Estimates, from a fitted model

For each compound: ML-estimated energy gap [electron volts]; ML-estimated Young's modulus [GPa]
Mo0.64W0.36S2: 2.00 98
P21/c Ca2Be0.01Ni0.99OsO6: 0.31 160
Se3Y2: 2.22 66
CsSb0.02P0.98Se4: 2.15 15.7
Te0.2Ir0.67Se1.8: 0.68 118
Mg5Al4Sb5: 0.55 53
Sr2GaRuO6: 1.52 165
Cs2Ti0.9Sn0.1Br6: 1.68 16.0
tetragonal Sn0.9Si0.1S2 (P42/mnm): 2.28 48.5
Ba3PN: 1.10 42.5
Zn2Se3O8: 4.36 51
HoLu6C9N19: 4.04 99
NdNiTeO: 1.01 86
Er4Ti(SO)4: 0.97 126
As2Se3O9: 4.27 57
Ga2ReAgO7: 2.98 76